Crystal & Symmetry & Case & Method & Remark & Result \\
\hline
LaCuSnSe3 & P21/m & - & ML-r2SCAN+rVV10 & - & predicted energy gap 1.19 eV \\
film of Mg$_{3}$La on AlN(0001) & - & - & ML-r²SCAN & - & energy per unit interface area 1.37 J/m^2 \\
zinc pyrovanadate & #189 & Al$_{Zn}$ defect, under the most favorable growth conditions for the defect & ML-r2SCAN with HSE06 band edges & further charges may be stable & formation energy ΔE$_{f}$ with the Fermi level at the center of the bandgap -0.29 eV \\
amorphous Al65B35 oxynitride with 49% N & - & - & ML-r2SCAN with HSE06's shift & a learned potential made the glass; this method failed a lab check & predicted optical band gap E$_{g}$ from the Tauc plot 4.80 eV \\
B2 PrHg(110)/α-Ge$_{3}$N$_{4}$(10-10) & - & - & ML-r2SCAN+rVV10 & this method failed a lab check & interfacial work of separation 2.92 J/m^2 \\
monocalcium silicate & #221 & - & ML-r²SCAN & - & ion-clamped dielectric constant (r²SCAN) 3.54 \\
cobalt(II) tantalate & #12 & - & ML-r2SCAN+U & - & hole eff. mass 6.1 m_e \\
intermetallic CuMgPb$_{3}$ & #65 & (130) surface plane & ML-r²SCAN & - & work function φ 3.89 eV \\
Zr$_{2}$Cu$_{2}$SnAlAs$_{2}$ & #71 & - & ML-r²SCAN & - & predicted energy gap 0.00 eV \\
AlGa on amorphous ZrO2 with 2 O/nm² between them & - & - & ML-r²SCAN & a learned potential made the glass & work per unit area to separate the interface without relaxation 2.62 J/m^2 \\
Sr$_{0.5}$Pb$_{0.5}$TiO$_{3}$/BaTiO$_{3}$ heterostructure, coherently strained to (001)-oriented KSbO$_{3}$ & - & - & an ML model of a dielectric-dependent hybrid + spin-orbit coupling & this method failed a lab check & valence band offset of the first layer with respect to the second layer 0.80 eV \\
Li4BiSbPd4 & P2/c & (11-1) surface & ML-r²SCAN & - & γ$_{surf}$ 0.69 J/m^2 \\